KC2N7O6 (P-1, #2) by ML-r²SCAN (remark: without LO-TO splitting) => highest phonon wavenumber at q = 0 (without LO–TO splitting) 1802 1/cm
non-crystalline indium-selenium-sulfur (19 at.% In, 73 at.% Se and 8 at.% S) by ML-r2SCAN+rVV10 (remark: a learned potential made the glass) => modulus of elasticity in tension 20.4 GPa